Surrogate-model predictions

[surrogate r2SCAN+rVV10] trigonal BaMg₂Sb₂(10-11) covered by tetragonal Ti₂N(210) (remark: this method failed a lab check: work of separation): work of separation = 1.49 J/m²
[surrogate r2SCAN+rVV10] orthorhombic BaPd(010) covered by pyrite-type PdSb₂(100): work of separation = 1.72 J/m²
[surrogate r2SCAN+rVV10] cubic TiIr₃(110) covered by NaTl-type LiGa(111): work of separation = 3.59 J/m²
[surrogate r2SCAN+rVV10] tetragonal BaSe₃(100) covered by trigonal SiTe₂(0001) (remark: this method failed a lab check: work of separation): work of separation = 0.24 J/m²
[surrogate r2SCAN+rVV10] P63/mmc ZrNi3(10-11) on Fm-3m Co(100): work of separation = 4.07 J/m²
[surrogate r2SCAN+rVV10] orthorhombic SrHfO₃(010) covered by orthorhombic Sr₃P₄(110): work of separation = 1.24 J/m²
[surrogate r2SCAN+rVV10] palmierite-type Ba₃V₂O₈(01-12) covered by cubic KTaO₃(110): work of separation = 1.15 J/m²
[surrogate r2SCAN+rVV10] tetragonal Ta₅Ge₃(110) covered by bcc W(110): work of separation = 5.45 J/m²
[surrogate r2SCAN+rVV10] cubic SrPd₂(110) covered by D03 LaMg₃(110): work of separation = 2.51 J/m²
[surrogate r2SCAN+rVV10] trigonal CaCd₂As₂(0001) covered by fcc Pd(110) (remark: this method failed a lab check: work of separation): work of separation = 2.55 J/m²
[surrogate r2SCAN+rVV10] Fm-3m Pt(100) on Pnnm CrB4(101): work of separation = 4.65 J/m²
[surrogate r2SCAN+rVV10] Fd-3m SrPd2(111) on Pm-3m ZrIr3(100): work of separation = 2.92 J/m²
[surrogate r2SCAN+rVV10] R-3m CdCl2(0001) on R-3m RbSmO2(10-11): work of separation = 0.27 J/m²
[surrogate r2SCAN+rVV10] Cd(0001) bonded to Ca-ended CaTiO₃(010) (remark: this method failed a lab check: a work of adhesion's change between two substrates): work of separation = 0.55 J/m²
[surrogate r2SCAN+rVV10] tetragonal PbTiO₃(210) covered by tetragonal TiAlN₂(110) [rock salt (100)] (remark: this method failed a lab check: work of separation): work of separation = 2.28 J/m²
[surrogate r2SCAN+rVV10] foordite SnNb₂O₆(100) covered by cubic ZrO₂(110): work of separation = 1.29 J/m²
[surrogate r2SCAN+rVV10] Pnma Ca2Ge(001) on P3121 BeF2(10-10): work of separation = 1.18 J/m²
[surrogate r2SCAN+rVV10] NiAl(110) bonded to MoB₂(10−14) (remark: this method has passed no lab check, and failed one on pairs that react): work of separation = 3.23 J/m²
[surrogate r2SCAN+rVV10] Zr(0001) bonded to TiAl-ended Ti₃AlC(001) (remark: this method has passed no lab check, and failed one on pairs that react): work of separation = 3.52 J/m²
[surrogate r2SCAN+rVV10] P63/mmc Re(0001) on C2/c Y2SiO5(11-1) (remark: this method failed a lab check: work of separation): work of separation = 1.25 J/m²
[surrogate r2SCAN+rVV10] AgMg(110) bonded to TiB(210) (remark: this method has passed no lab check, and failed one on pairs that react): work of separation = 2.37 J/m²
[surrogate r2SCAN+rVV10] tetragonal AgGaSe₂(110) covered by fcc Pd(100) (remark: this method failed a lab check: work of separation): work of separation = 2.2 J/m²
[surrogate r2SCAN+rVV10] cubic TiRu(111) covered by orthorhombic Y₃Ge₄(001): work of separation = 3.57 J/m²
[surrogate r2SCAN+rVV10] tetragonal BaTiO₃(100) covered by trigonal BaMg₂Sb₂(0001): work of separation = 1.37 J/m²
[surrogate r2SCAN+rVV10] tetragonal TiAl₃(112) covered by cubic ZrB₁₂(110): work of separation = 3.62 J/m²
[surrogate r2SCAN+rVV10] Pnma MoGe2(100) on P6/mmm AlB2(10-11): work of separation = 2.02 J/m²
[surrogate r2SCAN+rVV10] cubic PbSe(100) covered by orthorhombic Ag₃Sn(001) (remark: this method failed a lab check: work of separation): work of separation = 0.73 J/m²
[surrogate r2SCAN+rVV10] scheelite-type CaZnF₄(001) covered by rhombohedral BaTiF₆(10-10): work of separation = 0.71 J/m²
[surrogate r2SCAN+rVV10] α-V₂C(010) covered by fcc Au(111): work of separation = 3.22 J/m²
[surrogate r2SCAN+rVV10] δ-ZnCl₂(010) covered by cubic InSb(110): work of separation = 0.52 J/m²
[surrogate r2SCAN+rVV10] Pnma Ir2Si(001) on R-3m Bi(0001): work of separation = 1.79 J/m²
[surrogate r2SCAN+rVV10] rhombohedral Ni₃Se₂(10-11) covered by B2 ErMg(100): work of separation = 3.02 J/m²